However they are worded, all statements below give machine-learned estimates of the named method's results, not calculations or measurements. Some random noise has been added.

The table lists the ML-r²SCAN relaxed work of adhesion for Pd(111) in contact with HfO2(210) (polar orthorhombic hafnia type) across an interface containing 2.6e14 atoms/cm² of S (remark: not checked against measurements) as 0.3 J m-2.
The predicted interstitial trapping energy (energy before capture minus energy after, neutral charge states throughout) for an interstitial H atom trapped by a vacancy decorated with two Zn on adjacent substitutional sites in diamond cubic Si (Fd-3m), using ML-HSE, is 2.73 eV.
The E_bind for neutral defects (positive if bound) obtained with ML-HSE for a pair made of a Mn substitutional and a Nb substitutional in carbon (Fd-3m, #227) is 4.7 eV.
What does ML-r²SCAN give for the work of adhesion (energy per area to part the interface into relaxed surfaces, leaving the impurity where the energy is lower) of the Li(110)/Nb-terminated aluminium diboride-type NbB2(0001) interface with S at an areal density of 2.4 nm^-2 (remark: not checked against measurements)? 2.24 J m-2.
For the Cuᵢ–B_Si center in sinoite (disilicon dinitride oxide), the binding energy for neutral pair from neutral constituents (positive means attraction) at the ML-HSE level of theory is 4.8 eV.
Property: binding energy (positive if they attract) (between neutral defects); system: Sc on Si's site next to interstitial Al in diamond cubic Si (Fd-3m); ML-HSE value: 2.1 eV.
ML-r²SCAN predicts the segregation energy (minimum dopant energy over interface sites minus its energy within the semiconductor) for Ir2Si (Co2Si type) on Ge(111) with an extra Ta atom between lattice sites at the interface (remark: an idealized interface) to be about -3.29 eV.
Modelling Se substituting for Ge at the interface of Ge(111) with an overlayer of ScGe (CrB type) (remark: an idealized interface) with ML-r²SCAN, one finds that the best-site segregation energy (interface minus semiconductor interior) is -2.9 eV.
The ML-HSE prediction for the pairing energy for neutral pair from neutral constituents (positive means attraction) of Nb on Ge's site next to interstitial Ru in zinc-blende SiGe (F-43m, an ordered alloy) is 1.75 eV.
The value we adopt for the ML-HSE complex binding energy (isolated defects minus complex) for neutral defects of the S-Sc pair (S_{i}–Sc_{Ge}) in zinc blende SiGe (ordered arrangement of the alloy atoms) is 2.1 eV.
The table lists the ML-HSE association energy (isolated defects minus complex) for neutral defects for the complex formed by boron replacing silicon and the manganese interstitial in zinc-blende Si₀.₅Ge₀.₅ (ordered alloy) as 1.5 eV.
The interfacial work of separation obtained with ML-r²SCAN for the Pt(111)/rhombohedral oxyfluoride-type YOF(0001) stack with 1.3e15 atoms/cm² of N between the layers (remark: not checked against measurements) is 0.0 J m-2.
In this work, the binding energy (positive if they attract) (between neutral defects) for the V_Zr–P_Zr center in monoclinic zirconia (No. 14) at the ML-HSE level is 4.2 eV.
The binding energy (positive if they attract) (between neutral defects) that ML-HSE assigns to C on O's site next to N on O's site in Cu2O (Pn-3m) is -0.2 eV.
For the segregation energy (dopant energy at the best interface site minus that inside the semiconductor) of YRh5 on Si(110) with substitutional Sb at the interface (remark: an idealized interface), ML-r²SCAN yields about -1.5 eV.
If ML-HSE is used for Ge substituting for B adjacent to an interstitial Au atom in cubic boron arsenide, the resulting binding energy of the complex for neutral pair from neutral constituents (positive if bound) is 0.8 eV.
We consider the Au(111)-on-rock salt-type VC(001) interface carrying 4.7 atoms of Ti per square nanometre (remark: not checked against measurements), for which the ML-r²SCAN film-substrate work of separation (including relaxation, with the impurity remaining on the surface where it is more stable) is 1.38 J m-2.
